TmPtSb [F-43m], Te on Sb's site / ML-r²SCAN with HSE06 band edges (remark: further charges may be stable; 4f levels left out) / (+1/0) CTL above the VBM 0.6 eV
PtW on amorphous HfSiO4 / ML-r2SCAN (remark: a learned potential made the glass; this method failed a lab check) / effective workfunction Φ_eff 4.8 eV
Ho2MoIr6 [Pbam] / ML-r2SCAN / formation energy from the elements -0.7 eV per atom
Lu2MgO4 [Fd-3m], (111) surface / ML-r2SCAN / E_surf 1.6 J m-2